Machine-learning estimates, not calculations

| compound | space group | system | method | result |
|---|---|---|---|---|
| GaSb | F-43m | O migration by the interstitial mechanism, zinc-blende, charge -2 | ML-estimated r2SCAN | long-range migration barrier 1.56 eV |
| Pt | Fm-3m | Lu_Pt–V_Pt pair, fcc | ML-estimated r2SCAN | migration barrier 1.59 eV |
| TiO2 | - | Br_O bound to a nearest-neighbour O vacancy in charge state +3, anatase | surrogate r2SCAN | energy barrier for diffusion (excluding formation) 1.96 eV |
| rhombohedral YOF | - | substitutional Zr on the Y sublattice diffusing with a Y vacancy, q = -2 | ML-predicted r2SCAN | activation energy for migration 3.26 eV |
| MgO | - | Ge on Mg moving with a neighbouring V_Mg in the 0 charge state, rock-salt | ML-predicted HSE06 | long-range migration barrier 2.65 eV |
| HfO2 | Pca21 | N_O + V_O complex [-1], polar orthorhombic | surrogate r2SCAN | migration barrier 2.86 eV |
| bixbyite Y2O3 | - | interstitially diffusing P in the +3 charge state | estimated HSE06 | migration barrier 1.95 eV |
| WS2 | P63/mmc | diffusing Br interstitials in charge state +1, bulk 2H | estimated r2SCAN | hopping barrier for long-range diffusion 0.76 eV |
| GaN | P63mc | Ag in interstitial configuration, q = +1, wurtzite | surrogate r2SCAN | migration barrier 0.8 eV |
| Si2N2O | - | interstitial B carrying total charge +1, orthorhombic | estimated r2SCAN | kinetic barrier to long-range diffusion 1.36 eV |
| α-Al2O3 | - | 0 state of mobile interstitial W | estimated r2SCAN | migration enthalpy 2.57 eV |
| fluorite CaF2 | - | -1 state of Au_int | ML-r2SCAN | long-range migration barrier 0.98 eV |
| SnO2 | - | S on interstitial sites with charge 0, rutile | surrogate r2SCAN | migration barrier 0.71 eV |
| MoS2 | P63/mmc | Ga in interstitial configuration, q = -1, bulk 2H | ML-r2SCAN | migration barrier 1.21 eV |
| Si3N4 | P63/m | migration of interstitial Ta, β-phase, charge +3 | surrogate r2SCAN | migration barrier 0.99 eV |
| CdTe | F-43m | diffusing Au interstitials in charge state +1, zinc-blende | estimated r2SCAN | migration barrier 0.46 eV |